Surrogate-model predictions

ML-predicted r2SCAN+rVV10 run on Sn(110) deposited on Ag2F(01-11) finished: work of interfacial separation = 1.33 J/m²
ML-predicted r2SCAN+rVV10 run on Fm-3m Pb(100) on P4132 Nb3Al2C(100) finished: work of interfacial separation = 2.06 J/m²
ML-predicted r2SCAN+rVV10 run on YbIn(110) deposited on HfSi(110) finished: work of interfacial separation = 2.1 J/m²
ML-predicted r2SCAN+rVV10 run on Cu3Au(111) deposited on CuAu(110) finished: work of interfacial separation = 2.85 J/m²
ML-predicted r2SCAN+rVV10 run on Ga(111) deposited on Zr3Te(101) finished: work of interfacial separation = 2.74 J/m²
ML-predicted r2SCAN+rVV10 run on PtGe(011) deposited on Sr(10-10) finished: work of interfacial separation = 2.17 J/m²
ML-predicted r2SCAN+rVV10 run on Pt3Ge2(101) deposited on BaTiF6(10-10) (remark: this method failed a lab check: work of separation) finished: work of interfacial separation = 0.29 J/m²
ML-predicted r2SCAN+rVV10 run on ZrN(100) deposited on Ag3Sn(001) finished: work of interfacial separation = 1.48 J/m²
ML-predicted r2SCAN+rVV10 run on Ag(110) deposited on Sc2C(10-10) finished: work of interfacial separation = 2.35 J/m²
ML-predicted r2SCAN+rVV10 run on LiZn(111) deposited on NdGa2(10-11) finished: work of interfacial separation = 1.57 J/m²
ML-predicted r2SCAN+rVV10 run on In(001) deposited on AgCuS(100) (remark: this method failed a lab check: work of separation) finished: work of interfacial separation = 0.68 J/m²
ML-predicted r2SCAN+rVV10 run on TiRe(110) deposited on SiC(110) (F-43m) (remark: this method failed a lab check: work of separation) finished: work of interfacial separation = 5.7 J/m²
ML-predicted r2SCAN+rVV10 run on BiInO3(100) deposited on BaO(100) finished: work of interfacial separation = 0.8 J/m²
ML-predicted r2SCAN+rVV10 run on YH2(111) deposited on Cu6Sn5(001) finished: work of interfacial separation = 1.72 J/m²
ML-predicted r2SCAN+rVV10 run on SrHg(100) deposited on Sb2S3(100) (remark: this method failed a lab check: work of separation) finished: work of interfacial separation = 1.85 J/m²
ML-predicted r2SCAN+rVV10 run on Ru(0001) deposited on Mo3Ge(111) finished: work of interfacial separation = 4.68 J/m²
ML-predicted r2SCAN+rVV10 run on TiRe(110) deposited on AlGaN2(010) [wurtzite (10-10)] (remark: this method failed a lab check: work of separation) finished: work of interfacial separation = 3.2 J/m²
ML-predicted r2SCAN+rVV10 run on LaH2(111) deposited on Cu2GeSe3(010) (remark: this method failed a lab check: work of separation) finished: work of interfacial separation = 1.85 J/m²
ML-predicted r2SCAN+rVV10 run on Au(001) on In2O3(01−12) (corundum structure) (remark: this method failed a lab check: a work of adhesion's change between two substrates) finished: work of separation (WoS) = 1.31 J/m²
ML-predicted r2SCAN+rVV10 run on GdNbO4(010) deposited on SrZnF4(112) finished: work of interfacial separation = 1.33 J/m²
ML-predicted r2SCAN+rVV10 run on Hf2S(10-10) deposited on NdMg2(111) finished: work of interfacial separation = 1.9 J/m²
ML-predicted r2SCAN+rVV10 run on PrHg(111) deposited on MgO2H2(0001) (remark: this method failed a lab check: work of separation) finished: work of interfacial separation = 0.87 J/m²
ML-predicted r2SCAN+rVV10 run on NdAlO3(10-14) deposited on AlNbO4(110) finished: work of interfacial separation = 1.63 J/m²
ML-predicted r2SCAN+rVV10 run on AlP(100) deposited on LaN(100) finished: work of interfacial separation = 2.12 J/m²